Predictions of a model fitted to DFT for materials that may not exist (not simulated directly):

amorphous GaLaTiOxNy (Ga:La:Ti = 73:20:7, O:N = 80:20)
functional: an ML model of a learned potential
mass per unit volume: 4.87 g cm⁻³

In8Ga23LaSb32 (space group Cmm2, No. 35)
functional: ML-r2SCAN+rVV10
shear modulus μ: 29.1 GPa

Pt31GeS32 (space group Cm), (20-1) surface
functional: ML-r²SCAN
surface formation energy: 0.94 J/m2

MoMnCa2O6 (space group P21/c, No. 14), evaluated at temperature T = 300 K
functional: ML-r2SCAN+U
lattice thermal conductivity κ_pure of isotopically pure material: 3.6 W/mK

amorphous Ge38S14Se48
functional: ML-r2SCAN+rVV10
remark: a learned potential made the glass
energy of formation ΔEf: -0.20 eV/atom

Ti2CCl2/WS2 monolayer contact
functional: ML-r2SCAN+rVV10 with HSE06 band edges
remark: this method failed a lab check
Schottky barrier height for electrons: 0.94 eV

a-Ho0.8Hf0.2O1.6/InP insulator-semiconductor interface
functional: ML-r2SCAN with hybrid band edges
remark: a learned potential made the glass; this method failed a lab check; 4f levels left out
conduction band offset (Ho0.8Hf0.2O1.6 minus InP): 2.42 eV

FeRh4W (space group Cmmm, No. 65)
functional: ML-r²SCAN
shear modulus μ: 130 GPa

Zn2VN3 (space group Cmc21), N vacancy, in the growth that favours it most
functional: ML-r2SCAN with HSE06 band edges
remark: further charges may be stable
formation energy with the Fermi level at midgap: 1.08 eV

Ir3RhSi4 (space group Pm, No. 6)
functional: ML-r²SCAN
free-carrier plasma frequency: 3.98 eV

a-La0.6Sc0.4O1.5/GaN insulator-semiconductor interface
functional: ML-r2SCAN with hybrid band edges
remark: a learned potential made the glass; this method failed a lab check
conduction band offset (La0.6Sc0.4O1.5 minus GaN): 1.73 eV

amorphous Ge21Sb28Se51
functional: an ML model of a learned potential
mass per unit volume: 4.99 g cm⁻³

Sn4AsSe3 (space group I4/mmm, No. 139)
functional: ML-r2SCAN+rVV10
shear modulus μ: 26.6 GPa

Sn3RbAs3 (space group Pnma, No. 62)
functional: ML-DD-RSH-CAM with spin-orbit coupling
predicted band-gap energy: 1.00 eV

K(110) on Si-ended Ti3SiC2(0001) (312 MAX structure)
functional: ML-r2SCAN+rVV10
remark: this method failed a lab check
work of interfacial separation per unit area: 1.22 J/m2

MgCa4Si2N6 (space group Fddd, No. 70), sulfur substituting for nitrogen
functional: ML-HSE06
remark: further charges may be stable
charge-state transition level (0/−) referenced to the VBM: 3.08 eV

Ca3Ta3MoSc8 (space group P1)
functional: ML-HSE06
predicted band-gap energy: 0.00 eV

EuF3 (space group P-3m1)
functional: ML-r²SCAN
predicted band-gap energy: 0.68 eV

V2Nb2PbO11 (space group R-3m, No. 166)
functional: ML-r²SCAN
average electron effective mass: 1.32 m₀

GaMn2Si (space group R3, No. 146)
functional: ML-r²SCAN
shear modulus μ: 74 GPa

BiNi2Sb6 (space group P-3m1), (0001) surface
functional: ML-RPBE
RPBE Ead(OH): 0.54 eV

ZnCaSi2O6 (space group C2/c, No. 15)
functional: ML-r²SCAN
remark: without LO-TO splitting
highest-frequency Γ mode without LO–TO splitting: 1034 1/cm

In2Se (space group P31m), In and Se on each other's sites, charge: 0
functional: ML-r2SCAN+rVV10
total energy change on exchanging the positions of two nearby atoms: 0.81 eV

Pb6Mo2TiTa2O19(10-10) surface (space group P31c, No. 159)
functional: ML-r²SCAN
valence band maximum below the vacuum level: 6.26 eV

Al2Sr9Te9S3 (space group Amm2, No. 38)
functional: ML-r²SCAN
direction-averaged phonon thermal conductivity of the isotopically pure crystal at 300 K from the Boltzmann transport equation with r2SCAN: 0.80 W/mK

InCdAgSiP2S2 (space group P-421m, No. 113), sulfur vacancy
functional: ML-HSE06
remark: further charges may be stable
charge-state transition level (+/0) referenced to the VBM: 0.49 eV

Zr2NbPd9 (space group P4/mmm)
functional: ML-r²SCAN
incompressibility: 192 GPa

InSiSe3 (space group R-3, No. 148)
functional: ML-G0W0 with spin-orbit coupling
predicted band-gap energy: 1.86 eV

SnCuRh2 (space group Pmn21, No. 31)
functional: ML-r²SCAN
shear modulus μ: 64 GPa

Zn7Cd24CuO32 (space group Cm, No. 8)
functional: ML-r²SCAN
predicted band-gap energy: 0.00 eV

Na (110) on Al-terminated Nb2AlC (0001)
functional: ML-r2SCAN+rVV10
remark: this method failed a lab check
work of interfacial separation per unit area: 1.17 J/m2

amorphous B46Ti54 (2.195 g/cc)
functional: ML-r2SCAN+rVV10
remark: a learned potential made the glass
energy of formation ΔEf: -0.39 eV/atom